Q: What does ML-DFT-r2SCAN give for the (131) surface of Nb4Mo2Ga3C3 (space group C2/c, #15)?
A: The surface energy per unit area is 2.03 J m⁻².

Task: estimate the ML-DFT-r2SCAN result for the (100) surface of NaHgSe (space group P21/c, #14).
Answer: surface energy per unit area 0.23 J m⁻²